Estimates for ideal, clean interfaces

film of cubic TiIr3(110) on tetragonal NiF2(110) by estimated r²SCAN+rVV10 (remark: this method failed a lab check: work of separation) → ideal work of separation 1.36 J m-2
Pnma NaMgF3(010) on F-43m AlP(100) by estimated r²SCAN+rVV10 → ideal work of separation 1.25 J m-2
P63/mmc Mg(10-11) on P3121 GaPO4(10-10) by estimated r²SCAN+rVV10 (remark: this method failed a lab check: work of separation) → ideal work of separation 1.61 J m-2
I4/mcm Mo5Si3(110) on C2/m Nb6C5(11-1) by estimated r²SCAN+rVV10 → ideal work of separation 3.54 J m-2
film of tetragonal MoO2(100) on trigonal PtS2(0001) by estimated r²SCAN+rVV10 (remark: this method failed a lab check: work of separation) → ideal work of separation 0.23 J m-2
film of CaCu5-type YCo5(10-10) on tetragonal GeO2(100) by estimated r²SCAN+rVV10 (remark: this method failed a lab check: work of separation) → ideal work of separation 2.18 J m-2
Hf(0001) on LaScO3(100) (orthorhombic perovskite structure) by estimated r²SCAN+rVV10 (remark: this method failed a lab check: a work of adhesion's change between two substrates) → ideal work of separation 2.19 J m-2
I-42d AgGaSe2(110) on Fm-3m NaH(100) by estimated r²SCAN+rVV10 → ideal work of separation 0.38 J m-2
film of fluorite-type DyH2(111) on tetragonal Ca4As2O(001) by estimated r²SCAN+rVV10 (remark: this method failed a lab check: work of separation) → ideal work of separation 0.78 J m-2
I4/mcm Pt3Ge(101) on C2/m Ga2O3(100) by estimated r²SCAN+rVV10 (remark: this method failed a lab check: work of separation) → ideal work of separation 0.92 J m-2
film of hexagonal NiSb(10-11) on body-centered cubic Li(110) by estimated r²SCAN+rVV10 → ideal work of separation 1.98 J m-2
Im-3m Ra(110) on Pm-3m TbZn(100) by estimated r²SCAN+rVV10 → ideal work of separation 1.33 J m-2